I4₁/amd Sn(101) on Pbcn MgNb₂O₆(100) by ML-r²SCAN+rVV10 (remark: this method failed a lab check) => work of separation 0.83 J/m^2
P-6m2 ZrTe(10-10) on C2/m Ga4GeO8(20-1) by ML-r²SCAN+rVV10 with HSE06 band edges (remark: this method failed a lab check) => n-SBH -0.08 eV
P63/mmc Zr2InN(0001) on Fm-3m HfO2(110) by ML-r²SCAN+rVV10 with HSE06 band edges (remark: this method failed a lab check) => n-SBH 0.81 eV
Sr3CaCd4Se8 (R-3m), Br on Se's site by ML-r²SCAN with HSE06 band edges (remark: further charges may be stable) => (+/0) charge transition level above the VBM 2.02 eV